About these data: all values are estimated by a machine-learned model of the named method and are neither calculated nor measured. Some random noise has been added.

According to surrogate r2SCAN meta-GGA, the interfacial segregation energy for an interface between a-HfSiO4 and Si(001) containing the Sn_Si substitutional defect (remark: an idealized interface; a learned potential made the glass) equals -0.39 eV.
In this work, the solute segregation energy (energy with the dopant at its preferred interface site less that with it in the semiconductor) for substitutional B at the interface that Si(110) forms with Ni2Ga3 (relaxed from COD 7221118) (remark: an idealized interface) at the surrogate r2SCAN meta-GGA level is about -0.8 eV.
The surrogate HSE06 hybrid DFT result for the binding energy (positive means attraction) for neutral pair from neutral constituents of a Se-on-N substitution paired with Hf at an interstitial site (Se_N–Hfᵢ) in h-boron nitride (P6₃/mmc, #194) is about 1.1 eV.
The table lists the surrogate r2SCAN meta-GGA bulk-to-interface segregation energy for a single Zr interstitial at the interface between CrGe and Si(111) (remark: an idealized interface) as about -2.7 eV.
When a Pd–vacancy defect pair (Pdᵢ–V_F) in calcium difluoride (Fm3̄m) is treated with surrogate HSE06 hybrid DFT, the binding energy (positive if they attract) (between neutral defects) is 2.16 eV.
We consider CuZn(110)/Zr-ended 211 MAX-type Zr2SnC(0001) with P at 0.50 monolayer coverage between film and substrate (remark: not checked against measurements), for which the surrogate r2SCAN meta-GGA relaxed work of adhesion is about 1.89 J m⁻².
We report the surrogate r2SCAN meta-GGA work of separation after relaxation for the Nb(110)/CuAl2-type Ta2B(101) interface after the addition of an amount of F equivalent to 1/3 ML (remark: not checked against measurements) as 2.2 J m⁻².
